Surrogate-model predictions

Pm-3n V3Ge(110) on Pm-3m LuMg(111) / estimated r2SCAN+rVV10 / work of separation: 3.29 J/m²
orthorhombic LiB3O5(100)/monoclinic HfZrO4(001) [ferroelectric hafnia (100)] junction / estimated r2SCAN+rVV10 / work of separation: 1.1 J/m²
cubic FeNi3(100)/cubic Sr3SnO(110) junction / estimated r2SCAN+rVV10 / work of separation: 1.52 J/m²
monoclinic Ni3Sn4(100)/triclinic HfZrO4(101) [baddeleyite (-101)] junction / estimated r2SCAN+rVV10 (remark: this method failed a lab check: work of separation) / work of separation: 1.27 J/m²
monoclinic BiVO4(010)/orthorhombic ZrO2(100) junction / estimated r2SCAN+rVV10 / work of separation: 2.21 J/m²
rhombohedral SrSn2As2(0001)/cubic CdSe(110) junction / estimated r2SCAN+rVV10 (remark: this method failed a lab check: work of separation) / work of separation: 0.31 J/m²
orthorhombic CaAg(001)/cubic Ba3SnO(110) junction / estimated r2SCAN+rVV10 / work of separation: 0.83 J/m²
hexagonal Cd(0001)/cubic PtSn2(111) junction / estimated r2SCAN+rVV10 / work of separation: 1 J/m²
hexagonal Hf(10-10)/rhombohedral RbLuS2(10-11) junction / estimated r2SCAN+rVV10 (remark: this method failed a lab check: work of separation) / work of separation: 1.14 J/m²
R-3c Ni3C(01-12) on Pm-3m Pd3Sn(111) / estimated r2SCAN+rVV10 / work of separation: 3.36 J/m²
tetragonal Mo5Ge3(100)/tetragonal RuIn3(001) junction / estimated r2SCAN+rVV10 (remark: this method failed a lab check: work of separation) / work of separation: 2.29 J/m²
orthorhombic SiS2(010)/cubic CsPbCl3(100) junction / estimated r2SCAN+rVV10 / work of separation: 0.3 J/m²
tetragonal Ta5Si3(211)/cubic YbHg(110) junction / estimated r2SCAN+rVV10 / work of separation: 2.34 J/m²
cubic MgCu2(111)/rhombohedral PtCoO2(01-12) junction / estimated r2SCAN+rVV10 / work of separation: 2.64 J/m²
P-62m TaN(10-10) on I41/amd TbPO4(110) / estimated r2SCAN+rVV10 (remark: this method failed a lab check: work of separation) / work of separation: 2.24 J/m²
Pbam Ca2SnO4(010) on R-3m Cs2O(0001) / estimated r2SCAN+rVV10 / work of separation: 0.56 J/m²